These calculated values have been blurred a little, so none is exact

Calculations on interstitial Hf (Hf_i) diffusion in zincblende indium(III) phosphide (+4 charge state) with approximate r²SCAN yield a migration barrier (in all three dimensions) of 2.35 eV.
Calculations on interstitial Na (Na_i) diffusion in ordered zincblende SiGe (+1 charge state) with approximate HSE yield a migration barrier (in all three dimensions) of 0.74 eV.
Calculations on interstitial Cu (Cu_i) diffusion in polar orthorhombic hafnium dioxide (+1 charge state) with approximate r²SCAN yield a migration barrier (along [0 0 1]) of 1.59 eV.
With approximate r²SCAN, we obtain for interstitial Na (Na_i) diffusion in tetragonal stannous oxide (+1 charge state) a migration barrier (within the (0 0 1) plane) of 0.86 eV.
Calculations on interstitial N (N_i) diffusion in ordered zincblende GaInAs2 (neutral, unpaired electrons: 1) with approximate r²SCAN (remark: In r2SCAN, at the highest saddle, a mostly filled level lies 0.45 eV above the host's conduction edge, so with that method's gap the defect may not hold this charge there) yield a migration barrier (within the (0 0 1) plane) of 0.79 eV.
Calculations on La migration by the vacancy mechanism in GeO2 (space group P42/mnm) (rutile, on Ge's site, paired with a vacancy of Ge, charge -5) with approximate r²SCAN yield a migration barrier (along [0 0 1]) of 2.55 eV.
With approximate r²SCAN, we obtain for interstitial Na (Na_i) diffusion in zincblende gallium(III) antimonide (+1 charge state) a migration barrier (in all three dimensions) of 1.29 eV.
With approximate HSE, we obtain for interstitial Ni (Ni_i) diffusion in bixbyite yttrium(III) oxide (neutral) a migration barrier (in all three dimensions) of 1.81 eV.